Crystal & Symmetry & Case & Functional & Remark & Result \\
\hline
BaPd12B6 & R-3m & - & ML-r²SCAN & - & Drude plasma energy ħΩ_p 3.14 eV \\
ZnIn2Se3(10-11) & #160 & - & an ML model of the study of adsorption in HSE06 (starting from r2SCAN+rVV10's structures) & - & HSE06 adsorption energy of H 0.49 eV \\
Sr3Ge2Bi3 & #12 & - & ML-r2SCAN+rVV10 & - & Drude plasma energy ħΩ_p 3.22 eV \\
ordered Mg0.75Zn0.25O & #215 & substitutional aluminum impurity at the zinc site & ML-HSE06 & further charges may be stable & (+/0) level relative to the valence band maximum 4.34 eV \\
amorphous silicon-nitrogen-oxygen-hydrogen (69 at.% Si, 15 at.% N, 6 at.% O and 10 at.% H, 2.040 g/cc) & - & - & ML-r²SCAN & a learned potential made the glass & total dielectric constant (electronic + ionic) 11.5 \\
BGa2As3 & Cc & interstitial Ga & ML-r2SCAN+rVV10 with HSE06 band edges & further charges may be stable & (+/0) level relative to the valence band maximum 1.46 eV \\
Mg2CO4 & #227 & carbon on the magnesium site, at the defect's most favorable μ limit & ML-r2SCAN with HSE06 band edges & further charges may be stable & midgap formation energy 4.62 eV \\
HgBe3O4 & #31 & - & ML-r2SCAN+rVV10 & - & heat of formation -2.26 eV per atom \\
NaLuGeO4 & Pnma & neutral O vacancy, O-rich & ML-r²SCAN & - & formation enthalpy 4.12 eV \\
BeAl8CdP8Se2 & #1 & substitutional lithium impurity at the beryllium site & ML-r2SCAN with HSE06 band edges & further charges may be stable & acceptor ionization energy (0/-) 0.40 eV \\
Ra3YV2Au3S11 & #8 & - & ML-r2SCAN+rVV10 & without LO-TO splitting & highest Γ-point phonon frequency 486 cm^-1 \\
Co2Ge3S3 & #148 & substitutional bromine impurity at the sulfur site & ML-r2SCAN with HSE06 band edges & further charges may be stable & (+/0) level relative to the valence band maximum 1.12 eV \\
Fm-3m TiN(100) on R-3m TlBiTe2(10-14) & - & - & ML-r2SCAN+rVV10 with HSE06 band edges & this method failed a lab check & Schottky barrier Φ_n -0.66 eV \\
amorphous silver-silicon-tellurium (43 at.% Ag, 22 at.% Si and 35 at.% Te) & - & - & ML-r2SCAN+rVV10 & a learned potential made the glass & mass density ρ_m 6.52 g/cm^3 \\
In0.0625Al0.8125Ga0.125As/MgS on GaAs(110) & - & - & ML-HSE06 + SOC & this method failed a lab check & VBO (In0.0625Al0.8125Ga0.125As − MgS) 2.40 eV \\
cubic Au(100) deposited on orthorhombic SrTa2O6(100) & - & - & ML-r2SCAN+rVV10 with HSE06 band edges & this method failed a lab check & Schottky barrier Φ_n 1.04 eV \\
Ac2MgCrO6 & P21/c & - & ML-HSE06 & - & estimated energy gap 2.36 eV \\
Ta6Cu7(10-14) & #166 & - & ML-r2SCAN+rVV10 & - & specific surface energy 2.80 J/m² \\
amorphous Zr oxynitride with 38% N & - & - & ML-r2SCAN+rVV10 & a learned potential made the glass & mass density ρ_m 5.59 g/cm^3 \\
monolayer GaS on TiC(100) & - & - & ML-r2SCAN+rVV10 with HSE06 band edges & this method failed a lab check & Schottky barrier Φ_n 0.73 eV \\
amorphous S61Mg23Sc16 oxide & - & - & an ML model of a learned potential & - & ρ_mass 2.97 g/cm^3 \\
ZnScGaSe3 & #63 & - & ML-r2SCAN+rVV10 & - & m_h* 0.55 m0 \\
InGaP2(110) with an YIr overlayer & - & - & ML-r²SCAN & - & interfacial energy γ -0.47 J/m² \\
BaTiAu4Ge2 & #166 & - & ML-r²SCAN & - & Drude plasma energy ħΩ_p 3.25 eV \\
ScNbSb & #162 & - & ML-r²SCAN & - & Drude plasma energy ħΩ_p 2.85 eV \\
a-Zr-Si-Y-O (cation ratio Zr:Si:Y = 67:27:6) & - & - & ML-r2SCAN+rVV10 & a learned potential made the glass & mass density ρ_m 4.63 g/cm^3 \\
GaAs1−xPx (x = 0.1875)/In0.75Ga0.25As0.5625P0.4375 heterostructure, pseudomorphic on InP(110) & - & - & ML-HSE06 + SOC & this method failed a lab check & CBO (In0.75Ga0.25As0.5625P0.4375 − GaAs0.8125P0.1875) 0.01 eV \\
MgZr4Pd5(110) & #123 & - & ML-RPBE & - & C adsorption energy (RPBE) 1.26 eV \\
CsLiPuTe3 & #63 & - & ML-r2SCAN+rVV10 & without LO-TO splitting & highest Γ-point phonon frequency 293 cm^-1 \\
SrGa2S4(010) & #3 & from the bulk band edges & ML-r2SCAN+rVV10 & - & valence band maximum below the vacuum level 5.88 eV \\
CaGaP(11-20) & #166 & - & ML-r2SCAN+rVV10 & - & work function φ 3.56 eV \\
SrMgAl2In2Ga11Co12 & #47 & - & ML-r²SCAN & - & rigidity modulus 66 GPa \\